Predictions of a model fitted to DFT for materials that may not exist (not simulated directly)

When BaVCr<sub>3</sub>PbO<sub>9</sub> in P2<sub>1</sub>/m is calculated with ML-r²SCAN+U, the effective mass of a hole (m*<sub>h</sub>) is 9.9 m₀.
When V<sub>14</sub>CoPd<sub>7</sub>Rh<sub>7</sub> in P-31c is calculated with ML-r2SCAN, the enthalpy of formation is -0.30 eV/atom.
We ran ML-HSE06 on a-(GeO<sub>2</sub>)<sub>0.802</sub>(Y<sub>2</sub>O<sub>3</sub>)<sub>0.198</sub> (remark: a learned potential made the glass) and found that its estimated E<sub>g</sub> (with band tails) is 4.78 eV.
When NaMgAs (001) on a GdGaO<sub>3</sub> (100) substrate is calculated with ML-r²SCAN+rVV10 (remark: this method failed a lab check), the work of separation is 0.63 J m-2.
When a dilute La solute in Bi in C2/m is calculated with ML-r²SCAN+rVV10, the impurity solution energy relative to its pure element is -1.79 eV.
When HgBe<sub>3</sub>F<sub>6</sub> in Cm is calculated with ML-r2SCAN, the high-frequency dielectric constant is 2.45.
When Sc<sub>4</sub>ZnSe<sub>2</sub> in Pbam is calculated with ML-PBEsol, the estimated electronic band gap is 0.00 eV.
When Zr (0001) on a ScN (100) substrate is calculated with ML-r²SCAN+rVV10 (remark: this method failed a lab check), the work of separation is 2.38 J m-2.
We ran ML-r2SCAN on InBi<sub>4</sub>Ir<sub>2</sub>PtC<sub>2</sub> in F-43m and found that its enthalpy of formation is 0.10 eV/atom.
We ran ML-r2SCAN on VSiSe<sub>3</sub> in R-3 and found that its r2SCAN high-frequency relative permittivity is 9.0.
When SrSO<sub>3</sub> (strontium sulfite) in Pnma (at T = 300 K) is calculated with ML-r2SCAN, the lattice thermal conductivity without isotope scattering is 2.88 W/(m·K).
When RbC<sub>2</sub>S<sub>7</sub>O<sub>6</sub> in Cmme is calculated with ML-r2SCAN, the compression modulus is 10.8 GPa.
When KTlSnF<sub>6</sub> in P-31c is calculated with ML-DD-RSH-CAM with spin-orbit coupling, the estimated electronic band gap is 8.10 eV.
We ran ML-r²SCAN+rVV10 on the Hf (0001)/1L-MoS<sub>2</sub> contact and found that its unrelaxed interfacial cleavage energy is 3.23 J m-2.
When SrN<sub>2</sub>O<sub>6</sub> (110) grown on Ge (110) is calculated with ML-r²SCAN+rVV10 with HSE06 band edges, the valence band offset (SrN<sub>2</sub>O<sub>6</sub> relative to Ge) is -5.07 eV.
When the (100) surface of ZnIn2Se4 in I-4 (from the bulk band edges) is calculated with ML-HSE06, the E<sub>vac</sub> − E<sub>VBM</sub> is 6.95 eV.
When a Hf<sub>5</sub>Ge<sub>3</sub>/ZnSe (001) Schottky contact is calculated with ML-r2SCAN, the specific interface energy γ<sub>i</sub> is 0.11 J m-2.
When a Ni<sub>3</sub>Sn<sub>4</sub>/InAs (001) Schottky contact is calculated with ML-r2SCAN, the specific interface energy γ<sub>i</sub> is 0.83 J m-2.
We ran ML-HSE06 on Pd<sub>8</sub>Cu<sub>2</sub>S in Immm and found that its estimated electronic band gap is 0.00 eV.
We ran ML-r²SCAN+rVV10 on amorphous Si52Ge26W22 oxide (remark: a learned potential made the glass) and found that its mass per unit volume is 3.48 g/cm^3.
When CoP<sub>4</sub>O<sub>12</sub> in P-1 is calculated with ML-r²SCAN+U, the modulus of elasticity in shear is 21.8 GPa.
When KLiPuBr<sub>6</sub> in P-31c is calculated with ML-r²SCAN+rVV10, the effective mass of a hole (m*<sub>h</sub>) is 8.7 m₀.
We ran ML-PBEsol with spin–orbit coupling on LiSbS in P4/nmm and found that its room-temperature resistivity is 24.0 micro-ohm cm.
We ran ML-r²SCAN+U on Sr2MoO5 in P1 (remark: without LO-TO splitting) and found that its maximum zone-center phonon frequency (no LO-TO splitting) is 901 cm-1.
We ran ML-r2SCAN on SiO<sub>2</sub>/HfO<sub>2</sub> (amorphous, oxide dipole layer with Be/Ce = 75/25) (remark: a learned potential made the glass; this method failed a lab check; the HfO2 is largely crystalline) and found that its shift in threshold voltage is -0.150 V.
We ran ML-r²SCAN+rVV10 on the (Zn_Mg + Mg_Zn) defect complex in MgZnTe<sub>2</sub> in R3m (charge: 0) and found that its E<sub>f</sub> (close antisite pair) is -0.10 eV.
We ran ML-r²SCAN+rVV10 on a-Hf<sub>0.65</sub>Al<sub>0.35</sub>O<sub>0.783</sub>N<sub>0.695</sub> (remark: a learned potential made the glass) and found that its formation energy E<sub>f</sub> is -2.59 eV/atom.
When Fm-3m BaS(100) on P-4m2 InGaSb2(100) [zincblende (110)] is calculated with ML-r²SCAN+rVV10 with HSE06 band edges, the valence band offset (BaS relative to InGaSb<sub>2</sub>) is -1.96 eV.
When the (01-2) facet of Ni(PO<sub>3</sub>)<sub>2</sub> in P-1 is calculated with ML-PBEsol, the E<sub>vac</sub> − E<sub>VBM</sub> is 7.76 eV.
We ran ML-r2SCAN on CaTh3C2 in I4/mmm and found that its room-temperature resistivity is 52 micro-ohm cm.
When amorphous S10Ga8Se82 is calculated with ML-HSE06 (remark: a learned potential made the glass), the estimated electronic band gap ignoring tail states is 2.01 eV.
We ran ML-r²SCAN with HSE06 band edges on a NiGe/3C-SiC (110) Schottky contact (remark: this method failed a lab check) and found that its n-type SBH is 0.68 eV.